ML estimates for real and hypothetical materials

1. Na(110)/KCl(001) stack: ML-r²SCAN+rVV10 with HSE06 band edges Schottky barrier height for electrons 1.28 eV